1. amorphous As48Al40Y12 oxynitride with 7% N: ML-r2SCAN (remark: a learned potential made the glass) estimated electronic gap counting tail states 3.33 eV
2. triclinic Cs$_{20}$Zn$_{2}$Pb$_{3}$F$_{30}$ in P1: ML-r2SCAN (remark: without LO-TO splitting) maximum zone-center phonon frequency (no LO-TO splitting) 382 cm-1
3. GaN with a Dy$_{0.6}$Zr$_{0.4}$O$_{1.46}$N$_{0.16}$ overlayer: ML-r²SCAN with hybrid band edges (remark: a learned potential made the glass; this method failed a lab check; 4f levels left out) conduction-edge offset (barrier for electrons) 1.36 eV
4. In$_{0.1875}$Al$_{0.8125}$As$_{0.6875}$P$_{0.3125}$/Zn$_{0.75}$Cd$_{0.25}$S$_{0.375}$Te$_{0.625}$ interface, coherently strained to (001)-oriented AlAs$_{0.8125}$Sb$_{0.1875}$: ML-HSE06+SOC (remark: this method failed a lab check) valence band offset (In$_{0.1875}$Al$_{0.8125}$As$_{0.6875}$P$_{0.3125}$ relative to Zn$_{0.75}$Cd$_{0.25}$S$_{0.375}$Te$_{0.625}$) -0.28 eV
5. a-Ge$_{36}$As$_{17}$Se$_{34}$S$_{13}$: ML-r²SCAN+rVV10 (remark: a learned potential made the glass) Young's modulus 26.9 GPa
6. monoclinic YCu$_{2}$ScS$_{4}$ in P2/m: ML-r2SCAN m$_{e}$* 0.83 m_0
7. a-K$_{33}$Te$_{18}$Se$_{49}$: ML-r²SCAN with HSE06's shift (remark: a learned potential made the glass; this method failed a lab check) estimated Tauc band gap 1.42 eV
8. a-(GeO$_{2}$)$_{0.72}$(Y$_{2}$O$_{3}$)$_{0.143}$(SiO$_{2}$)$_{0.137}$: ML-r²SCAN+rVV10 (remark: a learned potential made the glass) energy of formation -2.37 eV atom⁻¹
9. orthorhombic Mg$_{5}$In$_{6}$Co$_{3}$Bi$_{4}$Sb$_{18}$ in Amm2: ML-r²SCAN+rVV10 shear elastic modulus 21.3 GPa
10. monoclinic YIn$_{3}$Te$_{6}$ in P2$_{1}$/m: ML-HSE06 estimated E$_{gap}$ 0.27 eV
11. trigonal Pd$_{2}$Ir$_{3}$ in P-3m1, one iridium and one palladium atom with their lattice sites swapped, charge: 0: ML-r2SCAN antisite pair formation energy (nearby sites) 0.08 eV
12. BAs (110) [F-43m] on an AgAlTe$_{2}$ (101) [I-42d] substrate: ML-r²SCAN+rVV10 with HSE06 band edges valence band offset (BAs relative to AgAlTe$_{2}$) 0.32 eV
13. Dy$_{2}$O$_{3}$ (110) [Ia-3] with an YGe (001) [Cmcm] overlayer: ML-r²SCAN+rVV10 (remark: this method failed a lab check) W$_{sep}$ 1.44 J/m²
14. tetragonal CsSm(CO$_{3}$)$_{2}$ in I4$_{1}$/amd: ML-r2SCAN r2SCAN-calculated ε$_{inf}$ 2.79
15. a-(TiO$_{2}$)$_{0.611}$(Ta$_{2}$O$_{5}$)$_{0.257}$(Nb$_{2}$O$_{5}$)$_{0.132}$: ML-r²SCAN+rVV10 (remark: a learned potential made the glass) gravimetric density 5.57 g cm⁻³
16. cubic BaMg$_{3}$O$_{4}$ in Pm-3m: ML-r²SCAN+rVV10 incompressibility 127 GPa
17. a-(SiO$_{2}$)$_{0.722}$(Al$_{2}$O$_{3}$)$_{0.183}$(GeO$_{2}$)$_{0.095}$: ML-r²SCAN with HSE06's shift (remark: a learned potential made the glass; this method failed a lab check) estimated Tauc band gap 5.78 eV
18. K$_{2}$Se (110) [Fm-3m] with an Ag (110) [Fm-3m] overlayer: ML-r²SCAN+rVV10 (remark: this method failed a lab check) W$_{sep}$ 0.72 J/m²
19. ScZr8TiN12 in P-1, (10-4) surface: an ML model of the study of adsorption in HSE06+D4 (starting from r²SCAN's structures) adsorption energy E$_{ads}$ of NH$_{3}$ calculated using HSE06 with the D4 dispersion correction -1.03 eV
20. a-(HfO$_{2}$)$_{0.907}$(B$_{2}$O$_{3}$)$_{0.066}$(Y$_{2}$O$_{3}$)$_{0.027}$: ML-r²SCAN+rVV10 (remark: a learned potential made the glass) energy of formation -3.62 eV atom⁻¹
21. amorphous La36Sb38Te22Se4: ML-r²SCAN+rVV10 (remark: a learned potential made the glass) Young's modulus 42.1 GPa
22. monoclinic SrGaF$_{5}$ in C2/c: ML-r2SCAN r2SCAN-calculated ε$_{inf}$ 2.03
23. Ba2Ir2Ag in Immm, (101) surface: ML-r2SCAN electron work function 2.28 eV
24. Y3AlSb4 in P63/mmc, (0001) surface: ML-r2SCAN E$_{surf}$ 0.64 J/m²